Surrogate-model predictions

At the ML-predicted HSE06 level, W on Hf's site next to interstitial Hf in HfO2 (space group Pca21) (remark: shallow levels aren't counted) shows a transition level above valence band (+6/+5) of 2.14 eV.
According to surrogate HSE06, one Ca atom in place of a host Al atom in the first coordination shell of one Nb atom in place of a host Al atom in corundum (Al2O3) (remark: shallow levels aren't counted) has a position of the +2/+1 level above the VBM of 0.32 eV.
At the ML-predicted HSE06 level, Y on the Ga site beside Si replacing an As atom in CuAu-I ordered InGaAs2 (space group P-4m2) (an ordered alloy) (remark: shallow levels aren't counted) shows a 0/-1 level relative to the VBM of 0.2 eV.
At the ML-estimated HSE06 level, the nearest-neighbour configuration of C occupying one Hf site and the Ag-on-Zr substitution in Hf0.5Zr0.5O2 in hafnia's polar orthorhombic form, with Hf and Zr in alternate (001) planes (remark: shallow levels aren't counted) shows a thermodynamic -3/-5 level above the valence band of 4.8 eV.
At the surrogate HSE06 level, a B_C substitution next to interstitial F in 4H-SiC (space group P63mc) (remark: shallow levels aren't counted) shows a position of the 0/-2 level above the VBM of 2.07 eV.
At the ML-predicted HSE06 level, a vacancy on the Si sublattice paired with S at a site normally held by N at nearest-neighbour distance in sinoite (Si2N2O) (remark: shallow levels aren't counted) shows a transition level above valence band (+1/0) of 1.61 eV.
According to ML-predicted HSE06, Li in place of one Zr atom next to a N interstitial in monoclinic ZrO2 (space group P21/c) (remark: shallow levels aren't counted) has a -4/-5 level relative to the VBM of 4.41 eV.
At the ML-estimated HSE06 level, a complex of a Ge atom occupying a Be site and a La_Be substitution in wurtzite BeO (remark: shallow levels aren't counted) shows a transition level for -2/-3 relative to the VBM of 8.91 eV.